Estimated by a model fitted to DFT

Crystal & Space group & Case & Method & Remark & Result \\
\hline
diamond cubic Si & Fd3̄m & K_Si–S_Si pair & surrogate HSE06 & - & pair binding energy (EF = Ev + Eg/2, energy released on pairing) 2.74 eV \\
HfO2 & Pca21 & Be on Hf's site next to F on O's site & ML-HSE06 & - & pair binding energy (Be_Hf[−2] + F_O[−1] ⇌ (Be_Hf-F_O)[−3], energy released on pairing) 0.59 eV \\
3C-SiC & F4̄3m & N_C–Sb_Si pair & ML-HSE06 & shallow levels aren't counted & Ec − ε(+1/0) 0.55 eV \\
monoclinic ZrO₂ & P2₁/c & Mg_Zr–Se_O pair & ML-predicted HSE06 & shallow levels aren't counted & ε(+4/+2) − Ev 0.88 eV \\
θ-Al₂O₃ & - & Sr_Al–Hᵢ pair & ML-estimated HSE06 & - & pair binding energy (EF = Ev + Eg/2, energy released on pairing) 1.1 eV \\
Ga2O3 & C2/m & Pd migration by the interstitial mechanism, β-phase, charge 0 & surrogate r2SCAN & - & migration barrier 0.41 eV \\
wurtzite GaN & P63mc & Br on N's site next to a vacancy of Ga & ML-HSE06 & shallow levels aren't counted & ε(0/−1) − Ev 1.67 eV \\